Properties predicted by machine learning.

At the ML-r2SCAN+rVV10 level, CsLiPuTl2Se4 in Pna21 shows a distance to the next conduction band of its spin of 0.00 eV.
At the ML-r2SCAN+rVV10 level, Mo2Cs5S4ICl8 in P-1 shows a distance to the next conduction band of its spin of 0.02 eV.
At the ML-r2SCAN+U level, NiTi11O24 in Pmma shows a distance to the next conduction band of its spin of 0.10 eV.
According to ML-r2SCAN+U, Co4BaP2O8F7 in P-1 has a distance to the next conduction band of its spin of 0.09 eV.
At the ML-r2SCAN meta-GGA level, BaCoZnP2O8 in P-1 shows a distance to the next conduction band of its spin of 0.03 eV.
At the ML-r2SCAN+U level, Mn5Lu3O14 in R-3m shows a distance to the next conduction band of its spin of 0.09 eV.
According to ML-r2SCAN+U, NiNb2O6 in P-31m has a distance to the next conduction band of its spin of 0.02 eV.
At the ML-r2SCAN+rVV10 level, CrSc2TeS5 in P-1 shows a distance to the next conduction band of its spin of 0.11 eV.
At the ML-r2SCAN+rVV10 level, AmNpBr6 in R-3 shows a distance to the next conduction band of its spin of 0.15 eV.
According to ML-r2SCAN+U, Pt2Fe4GaHoO12 in P-1 has a distance to the next conduction band of its spin of 0.04 eV.
According to ML-r2SCAN+U, CeMnS2O8 in P-3m1 has a distance to the next conduction band of its spin of 0.06 eV.
At the ML-r2SCAN+rVV10 level, Cs4EuP2O8 in Ibam shows a distance to the next conduction band of its spin of 0.55 eV.
According to ML-r2SCAN+rVV10, UScCaS6 in P-31c has a distance to the next conduction band of its spin of 0.00 eV.
According to ML-r2SCAN+U, Ba2BiCoO6 in I4/mmm has a distance to the next conduction band of its spin of 0.82 eV.
At the ML-r2SCAN+rVV10 level, ReF6 in Pnma shows a distance to the next conduction band of its spin of 0.01 eV.
At the ML-r2SCAN meta-GGA level, CuAs2P6O21 in P2_1/c shows a distance to the next conduction band of its spin of 0.00 eV.